Properties predicted by machine learning for materials that may not exist (not first-principles results):

Formula & Symmetry & Theory & Result \\
\hline
Ge2Mg7N9Nb & P2_1/m & ML-r2SCAN shifted to the HSE06 gap & estimated energy difference ΔE (absorption onset minus band gap) 0.442 eV \\
Al4NiO8Zn & R3m & ML-r2SCAN+U and HSE06 & max. coupling kt² 0.28 % \\
NdGa3(BO3)4 & R32 & ML-r2SCAN+U & mh* (ab plane) 4.5 m₀ \\
YTi2Si2 & P4/mbm & ML-r²SCAN & colour parameter L* 75.5 \\
Ir3O12Rh & P1 & ML-r2SCAN+U & Young's modulus 116 GPa \\
As4F3Ir2Rh3Sc12 & P-62m & ML-r²SCAN & ρ0λ along the best axis 18.6 ×10⁻¹⁶ Ω m² \\
Ba2CrMn3P4 & P4_2/mcm & ML-r²SCAN & N(EF) including spin-orbit coupling 0.274 per eV per atom \\
Co16Ru8Sn3 & P-3m1 & ML-r²SCAN & E(lowest non-FM order) − E(FM) 14 meV per magnetic atom \\